ML-r2SCAN+rVV10 predicts that Fm-3m NiSi2(110) on I4/mcm Fe2B(101), fit 2 (remark: this method failed a lab check) has an ideal work of separation of 3.26 J m⁻².

ML-DFT-r2SCAN gives InSi8Sb6Au12 (P3m1) a plasma frequency ω_p of 3.71 eV.

ML-r2SCAN+rVV10 gives an Ag2KNbSe4(010) slab (Ama2, #40) a surface energy σ of 0.23 J m⁻².

ML-DFT-r2SCAN gives N3Rb3Tc (P21/c, #14) a static dielectric constant of 9.6.

ML-r2SCAN+rVV10 predicts that MnS3TlY (Cmcm, #63) has an electron band mass of 2.62 mₑ.

ML-r2SCAN+U+rVV10 on a learned potential's paths gives vacancy-mediated potassium self-diffusion in Br12Cl18Co5Cs4Fr6K5 (P-1, #2) (ion charge: 1, path: the easiest) an activation energy for migration of 0.81 eV.

ML-DFT-r2SCAN gives B30Ge14La7Nb22 (I4/mmm, #139) an estimated VBM–CBM gap of 0.00 eV.

ML-r2SCAN+rVV10 with HSE06 band edges predicts that a tetragonal Sn(110) contact to rhombohedral NaRhO2(10-14) (remark: this method failed a lab check) has an n-type Schottky barrier of 1.97 eV.